Estimates for ideal, clean interfaces

{"compound": "cubic Rb₂Se(111) with a hexagonal YCo₅(0001) overlayer", "method": "ML-estimated r²SCAN+rVV10", "remark": "this method failed a lab check: work of separation", "work of separation (WoS) [J m⁻²]": 0.74}
{"compound": "orthorhombic NiSi(001) with a tetragonal CuAu(001) overlayer", "method": "ML-estimated r²SCAN+rVV10", "work of separation (WoS) [J m⁻²]": 3.66}
{"compound": "orthorhombic NiGe(001) with a cubic LaPb₃(100) overlayer", "method": "ML-estimated r²SCAN+rVV10", "work of separation (WoS) [J m⁻²]": 1.95}
{"compound": "orthorhombic LiC(101) with a rhombohedral Pd₂₀Te₇(01-12) overlayer", "method": "ML-estimated r²SCAN+rVV10", "remark": "this method failed a lab check: work of separation", "work of separation (WoS) [J m⁻²]": 0.91}
{"compound": "trigonal V₆C₅(0001) with a hexagonal NbSe₂(0001) overlayer", "method": "ML-estimated r²SCAN+rVV10", "work of separation (WoS) [J m⁻²]": 1.12}
{"compound": "V(110) on NaF(110) (rock salt structure)", "method": "ML-estimated r²SCAN+rVV10", "remark": "this method failed a lab check: a work of adhesion's change between two substrates", "interfacial cleavage energy [J m⁻²]": 0.81}
{"compound": "tetragonal LaCuOSe(102) with a cubic SrTl(100) overlayer", "method": "ML-estimated r²SCAN+rVV10", "remark": "this method failed a lab check: work of separation", "work of separation (WoS) [J m⁻²]": 1.07}
{"compound": "cubic TmMg(110) with a hexagonal Be(0001) overlayer", "method": "ML-estimated r²SCAN+rVV10", "work of separation (WoS) [J m⁻²]": 2.71}
{"compound": "Ag(001)–rock salt-structured TaN(001) interface", "method": "ML-estimated r²SCAN+rVV10", "remark": "this method has passed no lab check, and failed one on pairs that react", "interfacial cleavage energy [J m⁻²]": 1.75}
{"compound": "orthorhombic CaTiO₃(010) with a cubic LuRh₂(100) overlayer", "method": "ML-estimated r²SCAN+rVV10", "remark": "this method failed a lab check: work of separation", "work of separation (WoS) [J m⁻²]": 2.42}
{"compound": "P2/c ScTaO4(110) on Fm-3m SrO(100)", "method": "ML-estimated r²SCAN+rVV10", "work of separation (WoS) [J m⁻²]": 0.97}
{"compound": "tetragonal Si₃Ge(210) [diamond structure (310)] with a cubic AuZn(100) overlayer", "method": "ML-estimated r²SCAN+rVV10", "remark": "this method failed a lab check: work of separation", "work of separation (WoS) [J m⁻²]": 2.14}